Estimated by a model fitted to DFT

Formula & Method & Remark & W$_{sep}$ [J/m^2] \\
\hline
cubic InAs(100) covered by cubic TaIr$_3$(100) & ML-predicted r2SCAN+rVV10 & this method failed a lab check: work of separation & 3.32 \\
CaCu5-type ThIr$_5$(10$\bar{1}$0) covered by rutile IrO$_2$(101) & ML-predicted r2SCAN+rVV10 & - & 4.23 \\
tetragonal Ni$_2$B(101) covered by cubic ScAl$_3$(100) & ML-predicted r2SCAN+rVV10 & - & 4.1 \\
orthorhombic GeSe(100) covered by tetragonal SrGa$_4$(101) & ML-predicted r2SCAN+rVV10 & this method failed a lab check: work of separation & 0.83 \\
trigonal Ta$_2$C(01$\bar{1}$1) covered by tetragonal TiSb$_2$(110) & ML-predicted r2SCAN+rVV10 & - & 2.44 \\
Fm-3m Li2Te(110) on P-3m1 MgAl2C2(10-11) & ML-predicted r2SCAN+rVV10 & - & 0.46 \\
rhombohedral MoB$_2$(10$\bar{1}$4) covered by NaCl-type HoS(100) & ML-predicted r2SCAN+rVV10 & - & 2 \\
I41/amd Mo2N(101) on P-4m2 InGaSb2(001) [zincblende (100)] & ML-predicted r2SCAN+rVV10 & this method failed a lab check: work of separation & 3.06 \\
tetragonal Ti$_3$Ge(101) covered by cubic BaMoO$_3$(111) & ML-predicted r2SCAN+rVV10 & - & 3 \\
rhombohedral Ba$_3$Nb$_2$O$_8$(01$\bar{1}$2) covered by face-centered cubic Ag(110) & ML-predicted r2SCAN+rVV10 & this method failed a lab check: work of separation & 0.59 \\
cubic ZrIr$_3$(111) covered by hexagonal Tm(0001) & ML-predicted r2SCAN+rVV10 & - & 4.17 \\
chalcopyrite CaGeN$_2$(101) covered by rutile CoF$_2$(101) & ML-predicted r2SCAN+rVV10 & - & 1.73 \\